# Surrogate-model predictions for possibly hypothetical materials

ML-r2SCAN+rVV10 run on a-Ge17As13Se70 (at.%) (remark: a learned potential made the glass) finished: formation energy E_f = -0.1 eV/atom
ML-r2SCAN meta-GGA run on a-Ir49Si51 (at.%) (remark: a learned potential made the glass) finished: formation energy E_f = -0.5 eV/atom